Rough figures, taken from calculations and perturbed at random.

The approximate hybrid DFT (HSE06) data give the migration barrier (in all three dimensions) for migration of the Ru interstitial in BeO (P6$_3$mc, wurtzite, 2+ charge state) as 3.35 eV.
The migration barrier (in all three dimensions) that approximate hybrid DFT (HSE06) assigns to migration of the S interstitial in AlAs (F-43m, zinc-blende, neutral charge state) is 0.7 eV.
The value we adopt for the approximate hybrid DFT (HSE06) migration barrier (along [0 1 0]) of F migration by the vacancy mechanism in Ga2O3 (C2/m, β-phase, on O's site, paired with a vacancy of O, charge +3) (remark: The guest and the vacancy have formal charges of one sign, so they may repel, and be kept together only by the definition) is about 1.55 eV.
Here the migration barrier (along [0 0 1]) for migration of the Si interstitial in O$_2$Sn (P4$_2$/mnm, rutile, 4+ charge state) (remark: In r2SCAN a form with the displaced host atom further from the guest, or the host further rearranged, lies up to 0.2 eV below the lowest compact form) is given by approximate DFT (r2SCAN) as about 0.28 eV.
The approximate hybrid DFT (HSE06) result for the migration barrier (along [0 0 1]) of migration of the H interstitial in O$_2$Ti (P4$_2$/mnm, rutile, 1+ charge state) (remark: The test that the top is a first-order saddle didn't settle) is 0.4 eV.
Based on approximate DFT (r2SCAN), the migration barrier (in all three dimensions) for migration of the Br interstitial in Al$_5$O$_{12}$Y$_3$ (Ia-3d, garnet, 1+ charge state) is estimated at about 1.06 eV.
The table lists the approximate DFT (r2SCAN) migration barrier (along [0 1 1]) for vacancy-mediated vanadium diffusion on the Ti sublattice in Si$_2$Ti (Fddd, C54) as 3.97 eV.
In the approximate DFT (r2SCAN) description of migration of the Li interstitial in SZn (F-43m, zinc-blende, 1+ charge state), the migration barrier (in all three dimensions) is about 0.66 eV.
[approximate DFT (r2SCAN)] The migration barrier (in all three dimensions) for migration of the Zr interstitial in Cu$_2$O (Pn-3m, cuprite, 2+ charge state) (remark: r2SCAN's barrier changed by -0.39 eV from the smaller supercell to the larger, so it may not be converged in the cell's size; In r2SCAN another form that isn't compact lies up to 0.2 eV below the one that the barrier counts from; The lowest form's or the saddle's largest moves, in the smaller cell and then in HSE06, add up to over 0.8 Å, so HSE06's value is less sure; At the highest saddle the closed shell isn't the lowest electronic state) is 0.96 eV.
Approximate DFT (r2SCAN) migration barrier (in all three dimensions) for Mn migration by the interstitial mechanism in MgO (Fm-3m, rock-salt, charge +2, unpaired electrons: 5): 0.2 eV.
Note that the approximate hybrid DFT (HSE06) migration barrier (in all three dimensions) for migration of the Co interstitial in AlLaO$_3$ (R-3c, rhombohedral, neutral charge state, unpaired electrons: 1) is about 0.86 eV.
For the migration barrier (in all three dimensions) for migration of the Ge interstitial in BeO (P6$_3$mc, wurtzite, 4+ charge state) (remark: In r2SCAN another form that isn't compact lies up to 0.2 eV below the one that the barrier counts from), the approximate DFT (r2SCAN) value is 2.63 eV.
